Neural-network predictions for materials that may not exist (not calculations):

## monoclinic Y$_4$TlCu$_2$Si$_2$Te$_2$O$_{10}$ in P2$_1$/c
ML-HSE results
estimated band gap: 1.09 eV

## tetragonal RbTlS$_2$ in I4/mcm
ML-HSE results
estimated band gap: 2.29 eV

## triclinic Sc$_{12}$Ti$_5$N$_{18}$ in P$\bar{1}$
ML-HSE results
estimated band gap: 0.00 eV

## orthorhombic La$_2$Sc$_2$Sb$_5$AsO$_{18}$ in Ima2
ML-QSGW results
estimated band gap: 4.92 eV